All values below are estimates from a machine-learned model of what the named method would give, not calculations or measurements. Some random noise has been added.

According to surrogate r2SCAN, the segregation energy per atom (most stable interface position minus a position inside the semiconductor) for a single oxygen interstitial in the interfacial region of Al2Hf2O7/Si(001) (remark: an idealized interface; a learned potential made the glass) equals about -1.1 eV.
Going by surrogate r2SCAN, the energy of segregation (dopant at the optimal interface site minus dopant in the semiconductor) for silicon occupying one Ge site where Al2Si2O7 meets Ge(001) (remark: an idealized interface; a learned potential made the glass) should be -3.0 eV.
Modelling interstitial manganese placed at the LaSi2-on-SiGe(110) interface (remark: an idealized interface) with surrogate r2SCAN, one finds that the segregation energy (dopant energy at the best interface site minus that inside the semiconductor) is -2.2 eV.
With surrogate r2SCAN, the segregation energy per atom (most stable interface position minus a position inside the semiconductor) for a single platinum interstitial at the junction of VCoSi and Si(111) (remark: an idealized interface) is about -2.4 eV.
With exchange and correlation described by surrogate r2SCAN, the best-site segregation energy for substitutional magnesium at an interface site in the NbGe2 (CrSi2 type)/Si(110) stack (remark: an idealized interface) is -2.84 eV.
Checked the surrogate r2SCAN dopant segregation energy (positive if the dopant prefers the semiconductor interior to every interface site) for germanium on the Si sublattice at the junction of NbPt2 and Si(111) (remark: an idealized interface) and got 0.0 eV.
In surrogate r2SCAN, the interfacial segregation energy (energy at the preferred interface site, taking the semiconductor interior as zero) associated with a single tin atom replacing Ge at the interface between W2B (relaxed from COD 1511333) and Ge(110) (remark: an idealized interface) is -0.2 eV.
The surrogate r2SCAN prediction for the segregation energy of arsenic occupying one Si site at the interface of Ga0.9Al0.1O1.5 on Si(001) (remark: an idealized interface; a learned potential made the glass) is -0.72 eV.
Within the surrogate r2SCAN approximation, the bulk-to-interface transfer energy (dopant energy at the best interface site minus that in the semiconductor) for interstitial sodium at the junction of ScGa2 and SiGe(001) (remark: an idealized interface) takes the value -1.2 eV.
For an extra sodium atom between lattice sites at the boundary between Si(001) and a film of Lu (hcp) (remark: an idealized interface), the interfacial segregation energy expected from surrogate r2SCAN is -1.18 eV.
In this work, the interfacial segregation energy for one silver atom in an interstitial position at the interface of Ge(001) with an overlayer of ScGe (remark: an idealized interface) at the surrogate r2SCAN level is about -1.1 eV.
With exchange and correlation described by surrogate r2SCAN, the bulk-to-interface transfer energy (dopant energy at the best interface site minus that in the semiconductor) for an extra aluminum atom between lattice sites at the plane of contact between Sn (white tin) and Si(110) (remark: an idealized interface) is -1.85 eV.
